A fitted model's guesses for materials that may not exist (not first-principles results).

When tetragonal PbClF(001)/orthorhombic TlI(111) is calculated with ML-r2SCAN+rVV10 with HSE06 band edges, the valence offset (film less substrate) is -2.31 eV. We ran ML-r2SCAN+rVV10 with HSE06 band edges on Fm-3m KI(100) on Cmc21 Si2N2O(110) and found that its valence offset (film less substrate) is 0.46 eV. When Fm-3m PbF2(111) on R-3m Ba3V2O8(01-12) is calculated with ML-r2SCAN+rVV10 with HSE06 band edges, the valence offset (film less substrate) is -0.07 eV. We ran ML-r2SCAN+rVV10 with HSE06 band edges on cubic Si(110)/cubic Li2Se(110), fit 2 and found that its valence offset (film less substrate) is 2.07 eV. When fergusonite PrNbO4(22-1)/tetragonal Ca4As2O(001) is calculated with ML-r2SCAN+rVV10 with HSE06 band edges (remark: 4f levels left out), the valence offset (film less substrate) is -3.58 eV. We ran ML-r2SCAN+rVV10 with HSE06 band edges on antifluorite Na2Te(110)/cubic YN(100) and found that its valence offset (film less substrate) is -0.78 eV. When orthorhombic GeSe(100)/orthorhombic SrCO3(101) is calculated with ML-r2SCAN+rVV10 with HSE06 band edges, the valence offset (film less substrate) is 2.47 eV. When tetragonal CdZnTe2(100) [zincblende (110)]/cubic PbSe(100) is calculated with ML-r2SCAN+rVV10 with HSE06 band edges, the valence offset (film less substrate) is -0.26 eV. We ran ML-r2SCAN+rVV10 with HSE06 band edges on Fm-3m Cs2GeF6(111) on R-3c AlF3(01-12) and found that its valence offset (film less substrate) is 3.35 eV. When R-3m NaInSe2(10-14) on Fm-3m CaSe(100), fit 2 is calculated with ML-r2SCAN+rVV10 with HSE06 band edges, the valence offset (film less substrate) is -0.25 eV. When perovskite YScO3(100)/kesterite Cu2ZnSnS4(100) is calculated with ML-r2SCAN+rVV10 with HSE06 band edges, the valence offset (film less substrate) is -2.33 eV. We ran ML-r2SCAN+rVV10 with HSE06 band edges on orthorhombic RuP2(010)/cubic C(100), fit 2 and found that its valence offset (film less substrate) is 0.00 eV. When tetragonal MnO2(100)/cubic SrTiO3(100) is calculated with ML-r2SCAN+rVV10 with HSE06 band edges, the valence offset (film less substrate) is -0.03 eV. We ran ML-r2SCAN+rVV10 with HSE06 band edges on I4/mmm Sr3Ti2O7(001) on I-42m Cu2HgSiTe4(110) and found that its valence offset (film less substrate) is -1.61 eV. We ran ML-r2SCAN+rVV10 with HSE06 band edges on hexagonal ZnS(10-10) [4H polytype]/rock-salt LiI(100) and found that its valence offset (film less substrate) is -0.08 eV. When hexagonal CaP(10-10)/half-Heusler YNiSb(110) is calculated with ML-r2SCAN+rVV10 with HSE06 band edges, the valence offset (film less substrate) is -0.51 eV. We ran ML-r2SCAN+rVV10 with HSE06 band edges on orthorhombic LaAsTe(001)/orthorhombic OsAs2(101) and found that its valence offset (film less substrate) is 0.16 eV. When P21 Te2O5(001) on Fm-3m SrF2(110) is calculated with ML-r2SCAN+rVV10 with HSE06 band edges, the valence offset (film less substrate) is 0.88 eV. We ran ML-r2SCAN+rVV10 with HSE06 band edges on monoclinic La2Si2O7(001)/cubic YN(100) and found that its valence offset (film less substrate) is -3.15 eV. When trigonal CaSb2O6(10-11)/antifluorite Li2O(111) is calculated with ML-r2SCAN+rVV10 with HSE06 band edges, the valence offset (film less substrate) is -1.93 eV. When cubic BaF2(111)/monoclinic ZrS3(001) is calculated with ML-r2SCAN+rVV10 with HSE06 band edges, the valence offset (film less substrate) is -2.41 eV. When hexagonal MoS2(0001)/trigonal MgI2(0001) is calculated with ML-r2SCAN+rVV10 with HSE06 band edges, the valence offset (film less substrate) is 1.03 eV. When Fm-3m RaF2(111) on P42/nmc HfO2(100) is calculated with ML-r2SCAN+rVV10 with HSE06 band edges, the valence offset (film less substrate) is -2.46 eV. We ran ML-r2SCAN+rVV10 with HSE06 band edges on tetragonal InGaAs2(112) [zincblende (110)]/hexagonal InN(10-10) and found that its valence offset (film less substrate) is 1.09 eV.